Neural-network predictions for materials that may not exist (not calculations):

According to ML-DFT (r2SCAN), a (11-20) slab of ZnInON (No. 156) has a γ_surf of 1.25 J m⁻².